Estimates, from a fitted model

Each compound, then its ML-estimated volume per atom [Å³/atom]
LiN4O6 | 11.86
Sb0.08Bi3.92Au2O9 | 15.33
F4IKO | 17.32
Cr2Fe3H6KO14 | 11.03
SiH17Se3N5 | 11.14
C6Ge2H6N4Sn | 13.54
Cl2F30P2PtV36 | 12.75
Ca2.85Ba0.15SbN (space group Pm-3m) | 23.5
BiCo3NO8Te2 | 13.71
FLiO10Sn4Sr2 | 13.16
Pd2C2O7Br9Cs15 | 33.9
LaMn4P12 | 14.72
Re6SbC7H5O | 11.43
Br3Mo4O22P4 (space group P21/c, no. 14) | 14.96
Cl2H4S2Sr | 17.98
As2CoK4S8 (space group P2/c, no. 13) | 26.5